ML-r²SCAN+rVV10 with HSE06 band edges predicts that Sn-terminated SrSnO3 (010) covered by Cu (001) has an electron barrier of 0.9 eV.

ML-r²SCAN and r²SCAN+rVV10 gives Al4AsP3 [Cmcm, #63] a static dielectric constant of 10.

an ML model of a learned potential gives amorphous Se15Ge17S68 a density of 2.5 g/cm³.

ML-HSE06+SOC gives the In0.8125Ga0.1875As0.6875P0.3125/In0.4375Ga0.5625As0.75Sb0.25 heterojunction (substrate: InP(001)) (remark: this method failed a lab check) a hole barrier from the first layer into the second of -0.4 eV.

ML-r2SCAN meta-GGA gives Cs9KNa2Mo6O24 [P-3m1, #164] a shear modulus of 11 GPa.

an ML model of the study of a defect (r²SCAN, against HSE06's band edges) predicts that interstitial P in InGaP2S8 [P222, #16] (remark: further charges may be stable) has a defect's formation energy in mid-gap, under the growth that favours it of 2.4 eV.

ML-r2SCAN meta-GGA predicts that LaNiPdSb2 [P4/nmm] has a bulk modulus of 102 GPa.

ML-r²SCAN+rVV10 with HSE06 band edges gives Sn replacing Bi in smirnite (Bi2O2(TeO3)) (in the growth regime where the defect forms most readily) (remark: further charges may be stable) a formation energy with Fermi level in mid gap of 1.4 eV.

ML-r²SCAN with HSE06 band edges predicts that Ce on Y's site in BaY2O4 [Pnma] (in the growth that favours it most) (remark: further charges may be stable) has a formation energy with Fermi level in mid gap of -0.6 eV.

ML-r²SCAN+D4 predicts that GdZrF7 (102) [P2_1, #4] has an ionization energy of 9.6 eV.

ML-r2SCAN meta-GGA gives Li-doped hcp-Co at 400 K a free energy of segregation to grain boundaries of -0.2 eV.

ML-r2SCAN meta-GGA predicts that amorphous SiO2/HfO2 with an oxide layer of 75% Sn and 25% Ga (remark: a learned potential made the glass; this method failed a lab check; the HfO2 is largely crystalline) has a threshold shift of 0.02 V.